| formula | functional | band offset VBM(RbLuS2) − VBM(KI) [eV] |
|---|---|---|
| rock-salt KI(100) covered by rhombohedral RbLuS2(10-14) | ML-r²SCAN+rVV10 with HSE06 band edges | 0.94 |